Neural-network predictions for materials that may not exist

With ML-r2SCAN+rVV10, we obtain for single-layer phosphorene supported on PdBi2 an ideal work of separation (unrelaxed) of 0.42 J m-2.
With ML-r2SCAN+rVV10, we obtain for monolayer Bi2Se3 on Fe(110) an ideal work of separation (unrelaxed) of 3.61 J m-2.
Calculations on single-layer MoSSe (S side down) supported on Al(110) with ML-r2SCAN+rVV10 yield an ideal work of separation (unrelaxed) of 0.75 J m-2.
With ML-r2SCAN+rVV10, we obtain for monolayer HfS2 on ZrTe2 an ideal work of separation (unrelaxed) of 0.23 J m-2.
With ML-r2SCAN+rVV10, we obtain for single-layer SnS2 supported on Sn(100) an ideal work of separation (unrelaxed) of 0.45 J m-2.
Calculations on single-layer PdSe2 supported on HfN(100) with ML-r2SCAN+rVV10 yield an ideal work of separation (unrelaxed) of 3.71 J m-2.
With ML-r2SCAN+rVV10, we obtain for single-layer BiOCl supported on Au(110) an ideal work of separation (unrelaxed) of 0.44 J m-2.
Calculations on monolayer PtS2 on PdTe2 with ML-r2SCAN+rVV10 yield an ideal work of separation (unrelaxed) of 0.27 J m-2.
Calculations on monolayer GaSe on Zr(0001) with ML-r2SCAN+rVV10 yield an ideal work of separation (unrelaxed) of 4.58 J m-2.
With ML-r2SCAN+rVV10, we obtain for single-layer BiOI supported on Sb(01-12) an ideal work of separation (unrelaxed) of 0.27 J m-2.
With ML-r2SCAN+rVV10, we obtain for single-layer MoSi2N4 supported on Sc(0001) an ideal work of separation (unrelaxed) of 0.81 J m-2.
With ML-r2SCAN+rVV10, we obtain for single-layer WSSe (S side down) supported on Zn(0001) an ideal work of separation (unrelaxed) of 0.45 J m-2.
Calculations on single-layer GaTe supported on As(01-12) with ML-r2SCAN+rVV10 yield an ideal work of separation (unrelaxed) of 0.28 J m-2.
Calculations on monolayer ZrNCl on TiC(100) with ML-r2SCAN+rVV10 yield an ideal work of separation (unrelaxed) of 0.37 J m-2.
With ML-r2SCAN+rVV10, we obtain for single-layer PdSe2 supported on Ru(11-20) an ideal work of separation (unrelaxed) of 5.27 J m-2.
Calculations on single-layer GeS supported on Pd(100) with ML-r2SCAN+rVV10 yield an ideal work of separation (unrelaxed) of 2.96 J m-2.
Calculations on single-layer SnSe2 supported on Ir(111) with ML-r2SCAN+rVV10 yield an ideal work of separation (unrelaxed) of 2.80 J m-2.
With ML-r2SCAN+rVV10, we obtain for single-layer phosphorene supported on Al(110) an ideal work of separation (unrelaxed) of 0.93 J m-2.
With ML-r2SCAN+rVV10, we obtain for single-layer ZrS2 supported on Mo(110) an ideal work of separation (unrelaxed) of 2.50 J m-2.
Calculations on monolayer PbI2 on TiTe2 with ML-r2SCAN+rVV10 yield an ideal work of separation (unrelaxed) of 0.20 J m-2.
With ML-r2SCAN+rVV10, we obtain for monolayer WS2 on NbS2 an ideal work of separation (unrelaxed) of 0.32 J m-2.
With ML-r2SCAN+rVV10, we obtain for single-layer PtTe2 supported on NbC(100) an ideal work of separation (unrelaxed) of 0.88 J m-2.
With ML-r2SCAN+rVV10, we obtain for single-layer BiOCl supported on Ta(111) an ideal work of separation (unrelaxed) of 0.93 J m-2.
With ML-r2SCAN+rVV10, we obtain for single-layer GaS supported on Ti(0001) an ideal work of separation (unrelaxed) of 5.99 J m-2.
Calculations on single-layer WSi2N4 supported on ZrC(100) with ML-r2SCAN+rVV10 yield an ideal work of separation (unrelaxed) of 0.38 J m-2.
Calculations on single-layer arsenene supported on TaN(110) with ML-r2SCAN+rVV10 yield an ideal work of separation (unrelaxed) of 3.05 J m-2.
Calculations on single-layer α-In2Se3 (tetrahedral In down) supported on TiC(100) with ML-r2SCAN+rVV10 yield an ideal work of separation (unrelaxed) of 0.34 J m-2.
With ML-r2SCAN+rVV10, we obtain for single-layer MoSe2 supported on Pb(111) an ideal work of separation (unrelaxed) of 0.43 J m-2.
With ML-r2SCAN+rVV10, we obtain for single-layer WSe2 supported on Zr(10-10) an ideal work of separation (unrelaxed) of 1.71 J m-2.
Calculations on single-layer phosphorene supported on Td-MoTe2 with ML-r2SCAN+rVV10 yield an ideal work of separation (unrelaxed) of 0.30 J m-2.
Calculations on single-layer MoTe2 supported on NiSi2(111) with ML-r2SCAN+rVV10 yield an ideal work of separation (unrelaxed) of 0.44 J m-2.
Calculations on single-layer PbI2 supported on TaN(100) with ML-r2SCAN+rVV10 yield an ideal work of separation (unrelaxed) of 1.66 J m-2.